SrNi2GaGe (P4/nmm) / ML-r2SCAN meta-GGA / volume-normalised absorption cross-section of a small spherical particle in water over 700–1350 nm 5.75 μm²/μm³
monoclinic double perovskite barium neodymium niobate (C2/m, No. 12) / ML-r2SCAN meta-GGA / C$_{66}$ 30.4 GPa
Nb$_{12}$MoIn$_3$ (Pmmm, No. 47) / ML-r2SCAN meta-GGA / bare intraband plasma frequency ħω_p 2.83 eV
high-pressure cubic palladium(II) fluoride, at 300 K / ML-r2SCAN meta-GGA / frequency at which the normalised accumulated lattice thermal conductivity reaches 50% 71.2 1/cm